Estimates for ideal, clean interfaces

rhombohedral HgIn(11-20) on top of CsCl-type PrMg(100) by ML-r2SCAN+rVV10 -> ideal work of separation 2.2 J/m²
P4/mmm TiAl(001) on P-3m1 Zr5Te6(10-11) by ML-r2SCAN+rVV10 -> ideal work of separation 2.23 J/m²
hexagonal NbN(10-11) on top of trigonal SnS2(0001) by ML-r2SCAN+rVV10 (remark: this method failed a lab check: work of separation) -> ideal work of separation 2.91 J/m²
rhombohedral Bi3Se4(0001) on top of A15 Nb3Au(111) by ML-r2SCAN+rVV10 -> ideal work of separation 3.33 J/m²
cubic Fe(110) on top of hexagonal CaAgP(0001) by ML-r2SCAN+rVV10 (remark: this method failed a lab check: work of separation) -> ideal work of separation 1.34 J/m²
CsCl-type VTc(110) on top of orthorhombic GdAlO3(100) by ML-r2SCAN+rVV10 (remark: this method failed a lab check: work of separation) -> ideal work of separation 2.28 J/m²
cubic LaZn(111) on top of body-centered cubic Mo(110) by ML-r2SCAN+rVV10 -> ideal work of separation 3.05 J/m²
L12 VRh3(110) on top of cubic BaO(100) by ML-r2SCAN+rVV10 (remark: this method failed a lab check: work of separation) -> ideal work of separation 1.91 J/m²
orthorhombic Sb2S3(101) on top of rhombohedral NaLuS2(10-14) by ML-r2SCAN+rVV10 -> ideal work of separation 0.49 J/m²
orthorhombic AuSn4(010) on top of rhombohedral CuGaO2(01-12) by ML-r2SCAN+rVV10 (remark: this method failed a lab check: work of separation) -> ideal work of separation 0.53 J/m²
tetragonal MoSi2(110) on top of cubic LaRh2(111) by ML-r2SCAN+rVV10 -> ideal work of separation 3.12 J/m²
cubic LaSe(100) on top of hexagonal Zr(0001) by ML-r2SCAN+rVV10 -> ideal work of separation 1.78 J/m²